{"compound": "GaAs0.25Sb0.75/ZnS0.25Se0.0625Te0.6875 (substrate: GaAs(001))", "method": "ML-HSE06 + spin-orbit coupling", "remark": "this method failed a lab check", "valence band discontinuity ΔE_v (positive if higher in the first layer) [eV]": 0.95}
{"compound": "In0.0625Ga0.9375Sb/In0.1875Al0.3125Ga0.5Sb (substrate: GaSb(001))", "method": "ML-HSE06 + spin-orbit coupling", "remark": "this method failed a lab check", "valence band discontinuity ΔE_v (positive if higher in the first layer) [eV]": 0.09}
{"compound": "Ge/Si0.125Ge0.875 (substrate: GaAs(001))", "method": "ML-HSE06 + spin-orbit coupling", "remark": "this method failed a lab check", "valence band discontinuity ΔE_v (positive if higher in the first layer) [eV]": 0.10}
{"compound": "In0.1875Al0.8125P/AlP0.625Sb0.375 (substrate: GaAs(001))", "method": "ML-HSE06 + spin-orbit coupling", "remark": "this method failed a lab check", "valence band discontinuity ΔE_v (positive if higher in the first layer) [eV]": -0.85}